Estimated by a model fitted to DFT

Q: What does ML-estimated r²SCAN+rVV10 give for orthorhombic SrHfO₃(010) grown on γ-Li₃PO₄(101)?
A: The ideal work of separation (W_sep) is 1.35 J/m^2.

Q: What does ML-estimated r²SCAN+rVV10 give for tetragonal Cs₂HgO₂(001) grown on NaCl-type NaI(100)?
A: The ideal work of separation (W_sep) is 0.22 J/m^2.

Task: estimate the ML-estimated r²SCAN+rVV10 result for body-centered cubic Mo(110) grown on rhombohedral Sb₂Te₂Se(0001) (remark: this method failed a lab check: work of separation).
Answer: ideal work of separation (W_sep) 1.7 J/m^2

Task: estimate the ML-estimated r²SCAN+rVV10 result for C2/c BiO2(11-1) on Fmmm Cs2P3(001).
Answer: ideal work of separation (W_sep) 0.92 J/m^2

Q: What does ML-estimated r²SCAN+rVV10 give for CrB-type NiB(010) grown on CsCl-type TiRe(100)?
A: The ideal work of separation (W_sep) is 4.38 J/m^2.

Task: estimate the ML-estimated r²SCAN+rVV10 result for cubic YSe(100) grown on cubic ScSb(100).
Answer: ideal work of separation (W_sep) 1.41 J/m^2

Q: What does ML-estimated r²SCAN+rVV10 give for P4/mmm CuAu(110) on C2/m Ta2Te3(20-1)?
A: The ideal work of separation (W_sep) is 1 J/m^2.

Task: estimate the ML-estimated r²SCAN+rVV10 result for hexagonal Pr(0001) grown on cubic CaO(100) (remark: this method failed a lab check: work of separation).
Answer: ideal work of separation (W_sep) 0.88 J/m^2